1. NiGdO3 (space group P-1): ML-r2SCAN+U shifted to the HSE06 gap refractive index at long wavelengths 2.66
2. BiLi5K4SbP (space group Cc): ML-r2SCAN+rVV10 shifted to the HSE06 gap refractive index at long wavelengths 2.51
3. C6H8IN3O2 (space group P-1): ML-r2SCAN+rVV10 shifted to the HSE06 gap refractive index at long wavelengths 1.82
4. melilite-type MgSr2Ge2O7: ML-r2SCAN shifted to the HSE06 gap refractive index at long wavelengths 1.68
5. TlCs2Cl5 (space group Pnma): ML-r2SCAN+rVV10 shifted to the HSE06 gap refractive index at long wavelengths 1.81
6. AgPF6 (space group Fm-3m): ML-r2SCAN shifted to the HSE06 gap refractive index at long wavelengths 1.370
7. Tl2MnGeS4 (space group I-42m): ML-r2SCAN+rVV10 shifted to the HSE06 gap refractive index at long wavelengths 2.71
8. Y2NdSbO7 (space group Cmcm): ML-r2SCAN shifted to the HSE06 gap refractive index at long wavelengths 1.93
9. V2PbCs2O7 (space group Imm2): ML-r2SCAN shifted to the HSE06 gap refractive index at long wavelengths 1.92
10. CoLa2Ba2Se2O12 (space group R-3): ML-r2SCAN+U shifted to the HSE06 gap refractive index at long wavelengths 2.01
11. Ti4Ba4O11 (space group Pm): ML-r2SCAN+U shifted to the HSE06 gap refractive index at long wavelengths 2.69
12. Ta32SnBa7O88 (space group P312): ML-r2SCAN shifted to the HSE06 gap refractive index at long wavelengths 2.06